Values estimated by a neural network for real and hypothetical materials (not calculations)

Q: What does ML-r2SCAN meta-GGA give for rhombohedral Br2CO2Ti5 (R-3m)?
A: The universal elastic anisotropy (AU) is 1.66.

Task: estimate the ML-r2SCAN meta-GGA result for rhombohedral In2N3Zr5 (R-3m).
Answer: universal elastic anisotropy (AU) 0.079